Q: What does ML-DFT-r2SCAN give for orthorhombic intermetallic Hf2Ir3Al9 (space group Cmcm)?
A: The intrinsic resistivity at 300 K is 35 μΩ cm.

Q: What does ML-DFT-PBEsol give for cubic Mn18Ni47Sb2PRu2 (space group F-43m)?
A: The intrinsic resistivity at 300 K is 23 μΩ cm.

Task: estimate the ML-DFT-r2SCAN result for hexagonal intermetallic La2Pt3Sn (space group P63/mmc).
Answer: intrinsic resistivity at 300 K 63 μΩ cm

Q: What does ML-DFT-r2SCAN give for tetragonal PrPt3B (praseodymium platinum boride) (space group P4mm)?
A: The intrinsic resistivity at 300 K is 8 μΩ cm.

Task: estimate the ML-PBEsol + SOC result for cubic Nb3Sb (niobium antimonide) (space group Pm-3n).
Answer: intrinsic resistivity at 300 K 67 μΩ cm

Q: What does ML-DFT-r2SCAN give for Al2Co5Pd (space group P4/mmm)?
A: The intrinsic resistivity at 300 K is 8 μΩ cm.

Q: What does ML-DFT-r2SCAN give for orthorhombic LuTi2O4 (lutetium titanium oxide) (space group Cmcm)?
A: The intrinsic resistivity at 300 K is 75 μΩ cm.

Task: estimate the ML-DFT-r2SCAN result for BiMo2AtO3 (space group I4mm).
Answer: intrinsic resistivity at 300 K 41 μΩ cm

Q: What does ML-DFT-PBEsol give for trigonal Zr9InCu3Se10 (zirconium indium copper selenide) (space group P-3)?
A: The intrinsic resistivity at 300 K is 137 μΩ cm.

Q: What does ML-DFT-r2SCAN give for Hf2RhC2 (space group I4/mmm)?
A: The intrinsic resistivity at 300 K is 18 μΩ cm.

Task: estimate the ML-PBEsol + SOC result for monoclinic intermetallic NdY7Cu20Bi4 (space group P21/c).
Answer: intrinsic resistivity at 300 K 60 μΩ cm

Task: estimate the ML-DFT-PBEsol result for LaTe2 (space group P-3m1).
Answer: intrinsic resistivity at 300 K 63 μΩ cm

Q: What does ML-DFT-r2SCAN give for Na2KPd9Au6 (space group Cmmm)?
A: The intrinsic resistivity at 300 K is 12 μΩ cm.

Task: estimate the ML-DFT-PBEsol result for Ru3Ga (space group Pm-3m).
Answer: intrinsic resistivity at 300 K 28 μΩ cm

Q: What does ML-DFT-r2SCAN give for orthorhombic intermetallic Bi2HfIr2Au (space group Pmmn)?
A: The intrinsic resistivity at 300 K is 53 μΩ cm.

Q: What does ML-DFT-PBEsol give for hexagonal YAgGe (yttrium silver germanide) (space group P63mc)?
A: The intrinsic resistivity at 300 K is 44 μΩ cm.

Q: What does ML-DFT-r2SCAN give for orthorhombic Si2GePt5 (space group Pmm2)?
A: The intrinsic resistivity at 300 K is 27 μΩ cm.

Q: What does ML-DFT-r2SCAN give for Zr2C (space group P-6m2)?
A: The intrinsic resistivity at 300 K is 34 μΩ cm.

Q: What does ML-DFT-r2SCAN give for Y3Cu4P4 (space group Immm)?
A: The intrinsic resistivity at 300 K is 37 μΩ cm.

Q: What does ML-PBEsol + SOC give for triclinic NiAuTe (nickel gold telluride) (space group P1)?
A: The intrinsic resistivity at 300 K is 37 μΩ cm.

Q: What does ML-PBEsol + SOC give for monoclinic HfSe3 (hafnium selenide) (space group P21/m)?
A: The intrinsic resistivity at 300 K is 53 μΩ cm.

Q: What does ML-DFT-r2SCAN give for hexagonal Ti5Ge3 (titanium germanide) (space group P63/mcm)?
A: The intrinsic resistivity at 300 K is 55 μΩ cm.

Q: What does ML-DFT-r2SCAN give for monoclinic Mo2SbSe2 (space group P21/m)?
A: The intrinsic resistivity at 300 K is 112 μΩ cm.

Q: What does ML-DFT-r2SCAN give for orthorhombic intermetallic Mg8Ag2In (space group Imm2)?
A: The intrinsic resistivity at 300 K is 11 μΩ cm.